These calculated values have been blurred a little, so none is exact

monoclinic HfO₂, Vac(Hf)-mediated W(Hf) diffusion, q=-2
functional: approximate r²SCAN
remark: The r2SCAN search in the smaller supercell gave a path whose top lies 0.2 eV above this path's highest saddle in that same cell
migration barrier (along [0 0 1]): 3.36 eV